Machine-learning estimates, not calculations

With ML-estimated r2SCAN+rVV10, we obtain for a Pnma nickel monosilicide (001)/R-3c iridium trifluoride (01-12) stack (remark: this method failed a lab check: work of separation) a work per unit area to separate the interface into two free surfaces of 2.49 J m-2. Calculations on an Im-3m sodium (111)/Pnma ZrPtGe (101) stack with ML-estimated r2SCAN+rVV10 yield a work per unit area to separate the interface into two free surfaces of 1.42 J m-2. With ML-estimated r2SCAN+rVV10, we obtain for P63/mmc BN(0001) on Cmce P(010) a work per unit area to separate the interface into two free surfaces of 0.33 J m-2. With ML-estimated r2SCAN+rVV10, we obtain for I-42d CdGeAs2(100) on R-3m CuRhO2(10-11) a work per unit area to separate the interface into two free surfaces of 1.88 J m-2. Calculations on a P6222 niobium disilicide (10-10)/Pm-3m cobalt aluminide (100) stack with ML-estimated r2SCAN+rVV10 yield a work per unit area to separate the interface into two free surfaces of 5.51 J m-2. Calculations on an I4/mmm diplatinum silicide (112)/P6/mmm NbAu2 (10-11) stack with ML-estimated r2SCAN+rVV10 yield a work per unit area to separate the interface into two free surfaces of 3.14 J m-2. With ML-estimated r2SCAN+rVV10, we obtain for a P63mc magnesium telluride (11-20)/P4/nmm thulium oxyiodide (001) stack a work per unit area to separate the interface into two free surfaces of 0.19 J m-2. Calculations on a Fd-3m NdMg2 (110)/P213 iron monosilicide (110) stack with ML-estimated r2SCAN+rVV10 (remark: this method failed a lab check: work of separation) yield a work per unit area to separate the interface into two free surfaces of 3.01 J m-2.